trigonal Mg1 Mn2 Sb2 [#164], neutral manganese vacancy, Mn-rich / ML-r2SCAN+rVV10 / defect formation enthalpy ΔHf 0.7 eV
interface of Si1−xGex (x = 0.78125) with Si1−xGex (x = 0.8125) grown on Si(001) / ML-HSE06+SOC (remark: this method failed a lab check) / conduction band offset of Si0.1875Ge0.8125 with respect to Si0.21875Ge0.78125 0.0 eV